Estimates, from a fitted model

Columns: ML-estimated elastic constant C12 [GPa]; ML-estimated volume per atom [Å³]; ML-estimated total thermal conductivity [W/(m K)]
NbNiAl = 118 14.6 9
Ag₀.₉₉₇₇Ni₀.₀₀₂₃ = 93 17.0 440
MnAlIr₂ = 187 13.8 22
Sr₀.₈₅Eu₀.₁₅ = 10.7 54 5.9
Fe₂Co₃Br₁₃ = 11.7 28 1.3
Dy₂O₇Te₂ = 52 14.8 1.8
HoSiGa₂Co₂ (I4/mmm, no. 139) = 74 15.2 12
Te₀.₇Pt₀.₃ = 52 25 19